# A fitted model's guesses for real and hypothetical materials

formula & space group & system & functional & remark & result \\
\hline
amorphous Si68W28Co4 oxide & - & - & ML-r2SCAN with HSE06's shift & a learned potential made the glass; this method failed a lab check & estimated optical band gap E$_{g}$ from the Tauc plot 4.53 eV \\
ScFeLa$_{2}$S$_{6}$ & No. 14 & at T = 300 K & ML-r2SCAN & - & κ$_{L}$ (isotopically pure) 1.94 W/(m K) \\
In$_{0.5}$Ga$_{0.5}$As$_{0.5625}$Sb$_{0.4375}$/Al$_{0.625}$Ga$_{0.375}$As$_{0.4375}$Sb$_{0.5625}$ interface, pseudomorphic on GaSb(001) & - & - & ML-HSE06 + spin-orbit coupling & this method failed a lab check & conduction-band offset (Al$_{0.625}$Ga$_{0.375}$As$_{0.4375}$Sb$_{0.5625}$ minus In$_{0.5}$Ga$_{0.5}$As$_{0.5625}$Sb$_{0.4375}$) 0.78 eV \\
non-crystalline Se-Te-Bi (30 at.% Te and 25 at.% Bi, balance Se) & - & - & ML-r2SCAN+rVV10 & a learned potential made the glass & density (d) 5.92 g/cc \\
Cd$_{2}$HgMgS$_{4}$ & No. 121 & - & ML-HSE06 & - & estimated band-gap energy 2.24 eV \\
non-crystalline B$_{39.1}$Ga$_{4.8}$O$_{36.4}$N$_{19.6}$ & - & - & ML-r2SCAN with HSE06's shift & a learned potential made the glass; this method failed a lab check & estimated optical band gap E$_{g}$ from the Tauc plot 5.16 eV \\
amorphous Al47Te39Ti14 oxynitride with 23% N & - & - & ML-r2SCAN & a learned potential made the glass & estimated E$_{g}$ including tail states 2.07 eV \\
Ga$_{2}$SrAs$_{2}$O & No. 8 & - & ML-r2SCAN & - & bulk modulus B$_{0}$ 60 GPa \\
Pd(001) on Li3PO4(110) (lithiophosphate structure) & - & - & ML-r2SCAN+rVV10 with HSE06 band edges & - & Φ$_{Bn}$ 5.02 eV \\
PtSe$_{2}$ monolayer contacted by Cd(10$\bar{1}$0) & - & - & ML-r2SCAN+rVV10 & - & work per unit area to rigidly separate the interface 0.50 J m⁻² \\
film of Lu(0001) on Nb$_{2}$O$_{5}$(100) & - & - & ML-r2SCAN+rVV10 & this method failed a lab check & work of separation 4.62 J m⁻² \\
CdSnP$_{2}$(101)/TaVO$_{5}$(100) interface & - & - & ML-r2SCAN+rVV10 with HSE06 band edges & - & valence-band offset (CdSnP$_{2}$ minus TaVO$_{5}$) 3.09 eV \\
AuLaO$_{2}$ & No. 166 & - & ML-r2SCAN+U & without LO-TO splitting & highest-frequency Γ mode without LO–TO splitting 629 1/cm \\
FeY$_{3}$O$_{6}$ & No. 6 & - & ML-r2SCAN & - & CBM effective mass 25.8 m_e \\
SnAlNb$_{5}$Hf & No. 25 & neutral Al vacancy defect, Al-rich growth conditions & ML-r2SCAN & - & formation energy 3.45 eV \\
non-crystalline B-Zr-H-N (15 at.% Zr, 13 at.% H and 12 at.% N, balance B, ρ = 2.647 g/cm³) & - & - & ML-r2SCAN+rVV10 & a learned potential made the glass & energy of formation ΔE$_{f}$ -0.34 eV/atom \\
Sr$_{3}$ZnGeMnO$_{9}$ & No. 164 & - & ML-HSE06 & - & estimated band-gap energy 0.36 eV \\
NbZn$_{3}$/InP(110) stack & - & - & ML-r2SCAN with HSE06 band edges & this method failed a lab check & Φ$_{Bn}$ 0.33 eV \\
GaLaSe$_{2}$ & No. 166 & - & ML-r2SCAN & - & estimated band-gap energy 1.16 eV \\
AlTaRh$_{2}$ & No. 123 & - & ML-r2SCAN & - & unscreened plasma frequency 6.19 eV \\
Ag$_{4}$Ba & No. 139 & - & ML-r2SCAN & - & estimated band-gap energy 0.00 eV \\
SnSe monolayer contacted by Au(100) & - & - & ML-r2SCAN+rVV10 with HSE06 band edges & this method failed a lab check & Φ$_{Bn}$ 0.85 eV \\
Si$_{39}$BC$_{39}$Sb & No. 1 & C vacancy defect & ML-DD-RSH-CAM & further charges may be stable & trap level E$_{t}$ − E$_{v}$ (0/-) 2.01 eV \\
Al$_{2}$Ba$_{2}$KF$_{11}$ & No. 139 & - & ML-HSE06 & - & formation energy per atom -3.78 eV/atom \\